# Values estimated by a neural network for real and hypothetical materials

When ordered CsMg1.5Zn1.5TlCuF12 (R-3m, rhombohedral) is calculated with ML-r2SCAN, the predicted energy band gap is 0.9 eV.

When AlRuTiNb (F-43m, cubic) is calculated with ML-r2SCAN, the predicted energy band gap is 0.0 eV.

We ran ML-r2SCAN on AgCu9Ca2 (Pmm2, orthorhombic) and found that its predicted energy band gap is 0.0 eV.

When SnAgNi (Pnma, orthorhombic) is calculated with ML-r2SCAN, the predicted energy band gap is 0.0 eV.

We ran ML-r2SCAN on Y2Ni3Ru (Cc) and found that its predicted energy band gap is 0.0 eV.

When MoSb2 (C2/m, monoclinic) is calculated with ML-r2SCAN, the predicted energy band gap is 0.0 eV.

We ran ML-r2SCAN on GaNiPd2 (C2/m, monoclinic) and found that its predicted energy band gap is 0.0 eV.

We ran ML-r2SCAN+U on SnFeBeF6 (C2, monoclinic) and found that its predicted energy band gap is 3.2 eV.